ML-r²SCAN gives amorphous Al73Hf18Ti9 oxide (remark: a learned potential made the glass) a static dielectric constant of 11.8.

ML-r²SCAN gives AlHfZrON glass (26.4 at.% Al, 10.6 at.% Hf, 5.5 at.% Zr, 28.7 at.% O and 28.7 at.% N) (remark: a learned potential made the glass) a static dielectric constant of 15.6.

ML-r²SCAN predicts that WBMgON glass (14.1 at.% W, 11.5 at.% B, 11.5 at.% Mg, 47.2 at.% O and 15.7 at.% N) (remark: a learned potential made the glass) has a static dielectric constant of 10.0.

ML-r²SCAN gives yttrium silicon lithium oxide glass (Si/(Y+Si+Li) = 0.45, Li/(Y+Si+Li) = 0.05) (remark: a learned potential made the glass) a static dielectric constant of 11.2.

ML-r²SCAN gives Se-Te-P glass (11 at.% Te and 6 at.% P, balance Se) (remark: a learned potential made the glass) a static dielectric constant of 11.5.

ML-r²SCAN predicts that amorphous Al64Mo33Si3 oxide (remark: a learned potential made the glass) has a static dielectric constant of 10.0.

ML-r²SCAN gives amorphous Ge28S8Se64 (remark: a learned potential made the glass) a static dielectric constant of 7.42.

ML-r²SCAN gives amorphous Si70Ta30 oxynitride with 19% N (remark: a learned potential made the glass) a static dielectric constant of 7.6.

ML-r²SCAN gives amorphous Te41Nb42Mo17 oxide (remark: a learned potential made the glass) a static dielectric constant of 24.3.

ML-r²SCAN predicts that AlSiHfON glass (31.2 at.% Al, 5.3 at.% Si, 4.1 at.% Hf, 47.6 at.% O and 11.9 at.% N) (remark: a learned potential made the glass) has a static dielectric constant of 9.7.

ML-r²SCAN gives AlZrSiON glass (27.2 at.% Al, 10.3 at.% Zr, 3.7 at.% Si, 38.8 at.% O and 20 at.% N) (remark: a learned potential made the glass) a static dielectric constant of 13.2.

ML-r²SCAN gives tungsten tantalum oxide glass (Ta/(W+Ta) = 0.33) (remark: a learned potential made the glass) a static dielectric constant of 13.7.

ML-r²SCAN gives amorphous Ag57In28Zn15 oxide (remark: a learned potential made the glass) a static dielectric constant of 16.2.

ML-r²SCAN gives silicon bismuth gallium oxide glass (Bi/(Si+Bi+Ga) = 0.21, Ga/(Si+Bi+Ga) = 0.09) (remark: a learned potential made the glass) a static dielectric constant of 6.78.

ML-r²SCAN predicts that Se-Ge-As-Sb glass (10 at.% Ge, 8 at.% As and 7 at.% Sb, balance Se) (remark: a learned potential made the glass) has a static dielectric constant of 10.7.

ML-r²SCAN predicts that Te-Si-Ge glass (33 at.% Si and 15 at.% Ge, balance Te) (remark: a learned potential made the glass) has a static dielectric constant of 14.1.

ML-r²SCAN predicts that amorphous Ga18Ge22S50P10 (remark: a learned potential made the glass) has a static dielectric constant of 12.8.

ML-r²SCAN predicts that gallium germanium tungsten oxide glass (Ge/(Ga+Ge+W) = 0.27, W/(Ga+Ge+W) = 0.16) (remark: a learned potential made the glass) has a static dielectric constant of 9.2.

ML-r²SCAN predicts that silicon boron calcium oxide glass (B/(Si+B+Ca) = 0.42, Ca/(Si+B+Ca) = 0.09) (remark: a learned potential made the glass) has a static dielectric constant of 4.51.

ML-r²SCAN predicts that amorphous P82C18 at 2.454 g/cm³ (remark: a learned potential made the glass) has a static dielectric constant of 17.9.

ML-r²SCAN predicts that tantalum germanium oxide glass (Ge/(Ta+Ge) = 0.49) (remark: a learned potential made the glass) has a static dielectric constant of 11.4.

ML-r²SCAN predicts that tin zinc titanium oxide glass (Zn/(Sn+Zn+Ti) = 0.25, Ti/(Sn+Zn+Ti) = 0.08) (remark: a learned potential made the glass) has a static dielectric constant of 15.3.

ML-r²SCAN predicts that tin hafnium boron gallium oxide glass (Hf/(Sn+Hf+B+Ga) = 0.23, B/(Sn+Hf+B+Ga) = 0.16, Ga/(Sn+Hf+B+Ga) = 0.12) (remark: a learned potential made the glass) has a static dielectric constant of 13.7.

ML-r²SCAN gives amorphous W50Si50 at 2.598 g/cm³ (remark: a learned potential made the glass) a static dielectric constant of 17.7.